crystal & theory & remark & conduction band lineup (K0.5Ag0.5TaO3 measured from BaSn0.25Ti0.75O3) [eV] \\
\hline
BaSnxTi1−xO3 (x = 0.25)–KxAg1−xTaO3 (x = 0.5) heterointerface on a (001) SrSnO3 substrate & an ML model of a dielectric-dependent hybrid with spin–orbit coupling & this method failed a lab check & 0.3 \\